- HgPb3Re3Si3Ta3 (Cmm2), (010) slab: ML-r2SCAN+rVV10 work function Φ 4.2 eV